| Formula | Symmetry | Case | Method | Energy to exchange two nearby atoms [eV] |
|---|---|---|---|---|
| Lu3AsP2O12 | P21/m | Lu and P on each other's sites, charge: 0 | ML-r²SCAN | 5.22 |